Rough figures, taken from calculations and perturbed at random.

According to approximate r2SCAN meta-GGA, the unrelaxed W_ad for the crystalline W3MoN4–a-ZrO2 interface (remark: a learned potential made the glass) equals about 2.8 J/m2.
If you need the unrelaxed W_ad for Sr3Mo on amorphous SiO2 (remark: a learned potential made the glass), approximate r2SCAN meta-GGA gives 2.47 J/m2.
Using approximate r2SCAN meta-GGA, we find that the unrelaxed W_ad for the crystalline Zr3Nb–a-HfSiO4 interface, interfacial oxygen 7 nm⁻² (remark: a learned potential made the glass) is 1.8 J/m2.
For the unrelaxed W_ad of the largely disordered CuTi–a-HfO2 interface, interfacial oxygen 4.5 nm⁻² (remark: a learned potential made the glass), approximate r2SCAN meta-GGA yields about 3.21 J/m2.
Based on approximate r²SCAN+rVV10, the work per unit area to rigidly separate the interface for monolayer GeSe on PtTe is estimated at about 0.11 J/m2.
The table lists the approximate r²SCAN+rVV10 work per unit area to rigidly separate the interface for single-layer α-In2Se3 (tetrahedral In down) in contact with Cu(111) as 0.88 J/m2.
System: monolayer MoS2 on Os(0001); functional: approximate r²SCAN+rVV10; work per unit area to rigidly separate the interface: about 1.41 J/m2.
The table lists the approximate r2SCAN meta-GGA unrelaxed W_ad for the crystalline WZrN2–a-ZrO2 interface, interfacial oxygen 4.5 nm⁻² (remark: a learned potential made the glass) as 4.94 J/m2.
In this work, the unrelaxed W_ad for largely disordered HfPt on amorphous HfO2 with 4.5 O/nm² between them (remark: a learned potential made the glass) at the approximate r2SCAN meta-GGA level is 4.4 J/m2.
In the case of monolayer GeS on VN(100), the work per unit area to rigidly separate the interface from approximate r²SCAN+rVV10 is about 0.3 J/m2.
The approximate r2SCAN meta-GGA unrelaxed W_ad for the crystalline Hf3Nb–a-Al2O3 interface, interfacial oxygen 7 nm⁻² (remark: a learned potential made the glass) is 2.4 J/m2.
Estimated unrelaxed W_ad for the crystalline Ta3HfN4–a-Al2O3 interface, interfacial oxygen 4.5 nm⁻² (remark: a learned potential made the glass) (approximate r2SCAN meta-GGA): about 3.9 J/m2.
